{"compound": "Ag6TaVS8", "space_group": "P-4m2", "method": "ML-r2SCAN+rVV10", "high-frequency edge of the phonon DOS [1/cm]": 416}
{"compound": "K3BaMg3V2F15", "space_group": "P-3m1, trigonal", "method": "ML-r2SCAN+U and HSE06", "total IR intensity [km/mol]": 5388}
{"compound": "Cu2HgInS4", "space_group": "I-42m, tetragonal", "method": "ML-r2SCAN", "imaginary part of the dielectric constant due to interband transitions at 0.5 eV": 15.0}
{"compound": "MnZn5Se6", "space_group": "C2/m, monoclinic", "method": "ML-HSE06", "RI": 2.79}
{"compound": "SrCaCl4", "space_group": "I41/amd, tetragonal", "method": "ML-r2SCAN shifted to the HSE06 gap", "optical absorption coefficient for vertical transitions at a wavelength of 589 nm [per μm]": 0.0}
{"compound": "Zr9Ni2B4", "space_group": "P4/mbm, tetragonal", "method": "ML-r2SCAN", "resistivity scaling figure of merit ρλ for the best axis [×10⁻¹⁶ Ω m²]": 18.4}
{"compound": "LaSn3 on top of β-Ga2O3(100)", "method": "ML-r2SCAN with HSE06 band edges", "remark": "this method failed a lab check", "ΦBp [eV]": 3.93}
{"compound": "Ba6Sb3P", "space_group": "P21/c, monoclinic", "method": "ML-r2SCAN+rVV10", "elastic stiffness constant C66 [GPa]": 10.2}